Learned estimates of DFT results (not simulated directly)

Formula; Space group; Functional; Electron band mass [m_0]
MgNPZn2; #36; ML-r2SCAN; 0.22
BLuO5Si; #14; ML-r2SCAN; 0.6
CuNaS6Sr2Y2; #2; ML-r2SCAN; 0.6
K3LiSi4; P21/c; ML-r2SCAN; 0.9